BaAg4Al (space group P-6m2) by ML-r2SCAN meta-GGA → plasma frequency 5.09 eV
monoclinic GaTi4C2Sb (space group C2, monoclinic) by ML-r2SCAN meta-GGA → plasma frequency 3.36 eV
monoclinic Bi10Sb5Se24 (space group P21/c, monoclinic) by ML-r2SCAN+rVV10 → plasma frequency 1.08 eV
monoclinic Y10CuGe9RhAu9 (space group P2/m, monoclinic) by ML-r2SCAN meta-GGA → plasma frequency 2.68 eV
rhombohedral Zn17DyLa (space group R-3m, rhombohedral) by ML-r2SCAN meta-GGA → plasma frequency 4.21 eV
Al8V2Pt14Au7 (space group Fddd) by ML-r2SCAN meta-GGA → plasma frequency 2.87 eV
rhombohedral ScLa3SrBa3Se2S6 (space group R-3m, rhombohedral) by ML-r2SCAN+rVV10 → plasma frequency 3.44 eV
cubic In3Ag3Mg (space group Ia-3d, cubic) by ML-r2SCAN meta-GGA → plasma frequency 6.19 eV